Estimated by a model fitted to DFT

cubic scandium oxide in Ia-3, No. 206, Al–Be defect pair (Al_Sc–Be_Sc); surrogate HSE; binding energy for Al_Sc• + Be_Sc• → (Al_Sc–Be_Sc)•• (isolated defects minus complex): 0.78 eV
diamond cubic silicon, Au–Pt defect pair (Au_Si–Pt_Si); surrogate HSE; binding energy for Au_Si× + Pt_Si• → (Au_Si–Pt_Si)• (isolated defects minus complex): 1.4 eV
cubic boron nitride in F-43m, No. 216, Mo–vacancy defect pair (Mo_B–V_N); ML-HSE; binding energy for Mo_B• + V_N• → (Mo_B–V_N)•• (isolated defects minus complex): 2.11 eV
beta-Si3N4 in P63/m, O on N's site next to S on N's site; ML-predicted HSE; binding energy for neutral defects (isolated defects minus complex): 2.18 eV
monoclinic hafnium oxide, P–K defect pair (P_Hf–K_i); ML-HSE; binding energy for Fermi energy at mid-gap (isolated defects minus complex): 0.52 eV
C in Fd-3m, Cl on C's site next to interstitial N; ML-estimated HSE; binding energy for Cl_C× + N_i′ → (Cl_C–N_i)′ (isolated defects minus complex): 3.26 eV
molybdenite (molybdenum disulfide) in P63/mmc, No. 194, Si–O defect pair (Si_Mo–O_i); estimated HSE; binding energy for Si_Mo× + O_i× → (Si_Mo–O_i)× (isolated defects minus complex): 0.58 eV
CuAu-type In0.5Ga0.5As, Fe–Mo defect pair (Fe_Ga–Mo_Ga), ordered mixed crystal; ML-estimated HSE; binding energy for Fe_Ga′ + Mo_Ga• → (Fe_Ga–Mo_Ga)× (isolated defects minus complex): 0.28 eV
Si2N2O in Cmc21, Mg on Si's site next to Y on Si's site; ML-HSE; binding energy for Mg_Si′′ + Y_Si′ → (Mg_Si–Y_Si)′′′ (isolated defects minus complex): -1.32 eV
HfZrO4 in Pc, Mg on Zr's site next to Ta on Hf's site, an ordered alloy; surrogate HSE; binding energy for Mg_Zr′′ + Ta_Hf′′′ → (Mg_Zr–Ta_Hf)′′′′′ (isolated defects minus complex): -0.63 eV
rhombohedral lanthanum aluminate, vacancy–Be defect pair (V_Al–Be_i); ML-HSE; binding energy for neutral defects (isolated defects minus complex): 9.95 eV
alpha-alumina in R-3c, No. 167, Sb–Ni defect pair (Sb_Al–Ni_i); ML-predicted HSE; binding energy for neutral defects (isolated defects minus complex): 0.93 eV
monoclinic zirconia, Sc–Be defect pair (Sc_Zr–Be_i); surrogate HSE; binding energy for Sc_Zr× + Be_i•• → (Sc_Zr–Be_i)•• (isolated defects minus complex): 0.35 eV
zinc-blende ZnSe in F-43m, As on Se's site next to F on Se's site; ML-HSE; binding energy for As_Se• + F_Se• → (As_Se–F_Se)•• (isolated defects minus complex): 0.06 eV
hexagonal lanthanum oxide in P-3m1, No. 164, C–F defect pair (C_La–F_O); ML-HSE; binding energy for C_La′′′ + F_O• → (C_La–F_O)′′ (isolated defects minus complex): 0.95 eV
InGaZnO4 in P2/m, Re on Ga's site next to interstitial Ga, an ordered alloy; ML-HSE; binding energy for Re_Ga× + Ga_i• + e⁻ → (Re_Ga–Ga_i)× (isolated defects minus complex): 1.13 eV